A fitted model's guesses for real and hypothetical materials (not first-principles results):

Formula; Symmetry; Theory; Remark; Result
KN8O24Os8Rb7; P1, #1; ML-r²SCAN; -; hole effective mass 29.3 m_e
amorphous La55Si40Y5 oxynitride with 21% N; -; an ML model of a learned potential; -; ρ 5.09 g/cm³
InAs/In0.1875Al0.375Ga0.4375Sb interface on a (001) In0.75Ga0.25As substrate; -; ML-HSE06 with spin–orbit coupling; this method failed a lab check; electron barrier from InAs into In0.1875Al0.375Ga0.4375Sb 1.18 eV
F31Nb10S12Si3Sr2; Pmmm, #47; ML-HSE; -; predicted Eg 1.16 eV